Output of a DFT surrogate for known or invented materials (not simulated directly).

With ML-r2SCAN + SOC, we obtain for Li3Tl3PdO8 in R-3m a conduction spin splitting coefficient α of 0.0000 eV Å.
Calculations on AuIn5S8 in C2 with ML-r2SCAN + SOC yield a conduction spin splitting coefficient α of 0.1230 eV Å.
Calculations on BaIr₂Te₂ in I4₁/amd, no. 141 with ML-r2SCAN + SOC yield a conduction spin splitting coefficient α of 0.0000 eV Å.
With ML-r2SCAN + SOC, we obtain for Si2HgGe2Cl11 in P3m1 a conduction spin splitting coefficient α of 0.0965 eV Å.
With ML-r2SCAN + SOC, we obtain for Ag2UO2(SO3)2 in P21/c a conduction spin splitting coefficient α of 0.0000 eV Å.
Calculations on CaPtO2 in P21/c with ML-r2SCAN + SOC yield a conduction spin splitting coefficient α of 0.0000 eV Å.
With ML-r2SCAN + SOC, we obtain for Sr₂Hf₄InTe₂O₁₄ in P-1, no. 2 a conduction spin splitting coefficient α of 0.0000 eV Å.
Calculations on Zr₃CuO₄F₆ in R3m, no. 160 with ML-r2SCAN + SOC yield a conduction spin splitting coefficient α of 0.0748 eV Å.
With ML-r2SCAN + SOC, we obtain for Ba₉Hf₂ThF₃₀ in P1, no. 1 a conduction spin splitting coefficient α of 0.0676 eV Å.
Calculations on C₆H₁₂SrO₁₄P₂ in P-1, no. 2 with ML-r2SCAN + SOC yield a conduction spin splitting coefficient α of 0.0000 eV Å.
With ML-r2SCAN + SOC, we obtain for TaVO₅ in C2/c, no. 15 a conduction spin splitting coefficient α of 0.0000 eV Å.
Calculations on K₃Sc₃ZrSe₈ in R-3m, no. 166 with ML-r2SCAN + SOC yield a conduction spin splitting coefficient α of 0.0000 eV Å.